Approximate values from a learned model for real and hypothetical materials (not calculations)

InP/In0.625Ga0.375P on InAs(001) by ML-HSE06+SOC (remark: this method failed a lab check) → hole barrier from the first layer into the second -0.2 eV
LaLuAl₄Mo in Pmc2₁ by ML-r²SCAN+rVV10 → bulk modulus 90 GPa
Si₁₄As₁₂Sb₆S₆₈ glass by ML-r²SCAN+D3 (remark: a learned potential made the glass) → formation energy -0.3 eV/atom
MgTi2O5 in Cmcm, (100) surface by ML-r²SCAN+U → surface energy 1.0 J/m²